Pt<sub>3</sub>La gate electrode on a-Al<sub>2</sub>O<sub>3</sub>, with 2 interfacial O atoms per nm² by ML-r2SCAN (remark: a learned potential made the glass) → work of adhesion W<sub>ad</sub> for rigid separation 2.43 J/m^2
crystalline Hf<sub>3</sub>YC<sub>4</sub> gate electrode on a-HfO<sub>2</sub>, with 2 interfacial O atoms per nm² by ML-r2SCAN (remark: a learned potential made the glass) → work of adhesion W<sub>ad</sub> for rigid separation 3.95 J/m^2
Ni3Be on amorphous Al2O3 by ML-r2SCAN (remark: a learned potential made the glass) → work of adhesion W<sub>ad</sub> for rigid separation 1.86 J/m^2
BiLa gate electrode on a-HfSiO<sub>4</sub> by ML-r2SCAN (remark: a learned potential made the glass) → work of adhesion W<sub>ad</sub> for rigid separation 1.54 J/m^2
Cu3Ru on amorphous ZrO2 with 7 O/nm² between them by ML-r2SCAN (remark: a learned potential made the glass) → work of adhesion W<sub>ad</sub> for rigid separation 2.69 J/m^2
Lu3Co on amorphous ZrO2 by ML-r2SCAN (remark: a learned potential made the glass) → work of adhesion W<sub>ad</sub> for rigid separation 4.41 J/m^2
crystalline AgIr gate electrode on a-Al<sub>2</sub>O<sub>3</sub> by ML-r2SCAN (remark: a learned potential made the glass) → work of adhesion W<sub>ad</sub> for rigid separation 0.96 J/m^2
crystalline TaW gate electrode on a-Al<sub>2</sub>O<sub>3</sub>, with 7 interfacial O atoms per nm² by ML-r2SCAN (remark: a learned potential made the glass) → work of adhesion W<sub>ad</sub> for rigid separation 1.72 J/m^2
BiLa on amorphous HfO2 with 4.5 O/nm² between them by ML-r2SCAN (remark: a learned potential made the glass) → work of adhesion W<sub>ad</sub> for rigid separation 3.17 J/m^2
MnTa gate electrode on a-HfO<sub>2</sub> by ML-r2SCAN (remark: a learned potential made the glass) → work of adhesion W<sub>ad</sub> for rigid separation 3.28 J/m^2
largely disordered RhV gate electrode on a-Al<sub>2</sub>O<sub>3</sub> by ML-r2SCAN (remark: a learned potential made the glass) → work of adhesion W<sub>ad</sub> for rigid separation 3.06 J/m^2
largely disordered HfSr gate electrode on a-Al<sub>2</sub>O<sub>3</sub> by ML-r2SCAN (remark: a learned potential made the glass) → work of adhesion W<sub>ad</sub> for rigid separation 3.56 J/m^2